formula  method  energy per unit interface area [J m⁻²]
Ti₂Pd₃/indium arsenide (110) contact  ML-r2SCAN  0.33
Rh3Te2 on 4H-SiC(000-1)  ML-r2SCAN  0.61